Compound, Symmetry, Method, Spectral extent of optical hyperbolicity [eV]
Ba3 La1 N8 Ti2 Zr2, Pm, ML-r²SCAN+rVV10, 0.01
Mo4 Rh1 Ti1, C2/m, ML-r2SCAN, 0.00